Nb2Cu3Ga8 (#220); ML-r2SCAN; shear modulus: 63 GPa
CaGa6Ni3Se11 (R-3m), temperature: 300; ML-r2SCAN+rVV10; mean lattice thermal conductivity with one isotope of each element at 300 K by the Boltzmann equation in r2SCAN: 3.3 W/(m K)